Machine-learning estimates, not calculations

{"formula": "NbPd3 (101) [I4/mmm] on a Ti5Al2C3 (0001) [R-3m] substrate", "xc": "ML-r²SCAN+rVV10", "work of interfacial separation [J/m2]": 4.26}
{"formula": "Sc5Si3 (10-10) [P6_3/mcm] on a Bi2In4S9 (001) [P2_1/m] substrate", "xc": "ML-r²SCAN+rVV10", "remark": "this method failed a lab check: work of separation", "work of interfacial separation [J/m2]": 2.92}
{"formula": "Nb5Se4 (110) [I4/m] on an YB6 (110) [Pm-3m] substrate", "xc": "ML-r²SCAN+rVV10", "work of interfacial separation [J/m2]": 1.32}
{"formula": "Ca4Al6O13 (100) [I-43m] on a BaTiO3 (100) [P4mm] substrate", "xc": "ML-r²SCAN+rVV10", "work of interfacial separation [J/m2]": 1.51}
{"formula": "Ag (111) [Fm-3m] on a Zn3Mo2O9 (001) [P2_1/m] substrate", "xc": "ML-r²SCAN+rVV10", "remark": "this method failed a lab check: work of separation", "work of interfacial separation [J/m2]": 0.74}
{"formula": "FePt (101) [P4/mmm] on a PtSn (10-10) [P6_3/mmc] substrate", "xc": "ML-r²SCAN+rVV10", "work of interfacial separation [J/m2]": 2.2}
{"formula": "Cmcm AgCuS(010) on Fm-3m Na2Se(110)", "xc": "ML-r²SCAN+rVV10", "work of interfacial separation [J/m2]": 0.69}
{"formula": "PdGa (100) [P2_13] on a ScSi (001) [Cmcm] substrate", "xc": "ML-r²SCAN+rVV10", "work of interfacial separation [J/m2]": 2.34}
{"formula": "Zr (0001) on top of ReB2 (10−10) (rhenium diboride type)", "xc": "ML-r²SCAN+rVV10", "remark": "this method has passed no lab check, and failed one on pairs that react", "work of separation (WoS) [J/m2]": 5.5}
{"formula": "TaN (10-11) [P-6m2] on a WC (10-11) [P-6m2] substrate", "xc": "ML-r²SCAN+rVV10", "work of interfacial separation [J/m2]": 6.55}
{"formula": "NiAs (10-10) [P6_3/mmc] on a Sr2TiO4 (110) [I4/mmm] substrate", "xc": "ML-r²SCAN+rVV10", "remark": "this method failed a lab check: work of separation", "work of interfacial separation [J/m2]": 0.45}
{"formula": "TiTe2 (0001) [P-3m1] on a Ti3B4 (001) [Immm] substrate", "xc": "ML-r²SCAN+rVV10", "work of interfacial separation [J/m2]": 1.69}
{"formula": "Cmc21 K2Se3(110) on R-3 ScCl3(0001)", "xc": "ML-r²SCAN+rVV10", "work of interfacial separation [J/m2]": 0.17}
{"formula": "Ti2AlN (0001) [P6_3/mmc] on a RbDyS2 (0001) [R-3m] substrate", "xc": "ML-r²SCAN+rVV10", "remark": "this method failed a lab check: work of separation", "work of interfacial separation [J/m2]": 0.37}
{"formula": "Ti3B4 (001) [Immm] on a Sr2Si (100) [Pnma] substrate", "xc": "ML-r²SCAN+rVV10", "remark": "this method failed a lab check: work of separation", "work of interfacial separation [J/m2]": 1.61}
{"formula": "Pd3S (001) [Cmcm] on a HfMo2 (110) [Fd-3m] substrate", "xc": "ML-r²SCAN+rVV10", "work of interfacial separation [J/m2]": 4.74}
{"formula": "NiAl (110) [Pm-3m] on a CdAs2O6 (10-10) [P-31m] substrate", "xc": "ML-r²SCAN+rVV10", "remark": "this method failed a lab check: work of separation", "work of interfacial separation [J/m2]": 2.99}
{"formula": "Ag (001) on top of Nb2O5 (110) (B-type pentoxide type)", "xc": "ML-r²SCAN+rVV10", "remark": "this method failed a lab check: a work of adhesion's change between two substrates", "work of separation (WoS) [J/m2]": 0.78}
{"formula": "Im-3m Cr(110) on Im-3m K(110)", "xc": "ML-r²SCAN+rVV10", "work of interfacial separation [J/m2]": 0.95}
{"formula": "Ni3Sn4 (001) [C2/m] on a Rb2Te (111) [Fm-3m] substrate", "xc": "ML-r²SCAN+rVV10", "remark": "this method failed a lab check: work of separation", "work of interfacial separation [J/m2]": 0.34}
{"formula": "SiTe2 (10-10) [P-3m1] on a HgF2 (110) [Fm-3m] substrate", "xc": "ML-r²SCAN+rVV10", "remark": "this method failed a lab check: work of separation", "work of interfacial separation [J/m2]": 0.43}
{"formula": "Nb2B3 (010) [Cmcm] on a Mg (0001) [P6_3/mmc] substrate", "xc": "ML-r²SCAN+rVV10", "work of interfacial separation [J/m2]": 2.67}
{"formula": "TiB (001) [Pnma] on an YGa2 (11-20) [P6/mmm] substrate", "xc": "ML-r²SCAN+rVV10", "work of interfacial separation [J/m2]": 3.06}
{"formula": "NdCd (111) [Pm-3m] on a Cu3Au (111) [Pm-3m] substrate", "xc": "ML-r²SCAN+rVV10", "work of interfacial separation [J/m2]": 2.49}
{"formula": "MgSe2 (110) [Pa-3] on a Ba2ZrO4 (110) [I4/mmm] substrate", "xc": "ML-r²SCAN+rVV10", "work of interfacial separation [J/m2]": 1.1}
{"formula": "Mo (110) [Im-3m] on a Lu2SiO5 (20-1) [C2/c] substrate", "xc": "ML-r²SCAN+rVV10", "remark": "this method failed a lab check: work of separation", "work of interfacial separation [J/m2]": 1.77}
{"formula": "TaIr3 (111) [Pm-3m] on a GaAsO4 (0001) [P3_121] substrate", "xc": "ML-r²SCAN+rVV10", "remark": "this method failed a lab check: work of separation", "work of interfacial separation [J/m2]": 2.16}
{"formula": "PdCoO2 (01-12) [R-3m] on a Tl2O (0001) [R-3m] substrate", "xc": "ML-r²SCAN+rVV10", "remark": "this method failed a lab check: work of separation", "work of interfacial separation [J/m2]": 0.77}
{"formula": "Pa-3 RuS2(100) on Pm-3m SrTiO3(110)", "xc": "ML-r²SCAN+rVV10", "work of interfacial separation [J/m2]": 1.07}
{"formula": "Y5Si3 (10-10) [P6_3/mcm] on a CaCl2 (100) [Pnnm] substrate", "xc": "ML-r²SCAN+rVV10", "remark": "this method failed a lab check: work of separation", "work of interfacial separation [J/m2]": 0.9}
{"formula": "Sn (100) on top of YTaO4 (−111) (M′-fergusonite type)", "xc": "ML-r²SCAN+rVV10", "remark": "this method failed a lab check: a work of adhesion's change between two substrates", "work of separation (WoS) [J/m2]": 0.4}
{"formula": "Pd3Sn (110) [Pm-3m] on a Cu3NbSe4 (110) [P-43m] substrate", "xc": "ML-r²SCAN+rVV10", "remark": "this method failed a lab check: work of separation", "work of interfacial separation [J/m2]": 1.46}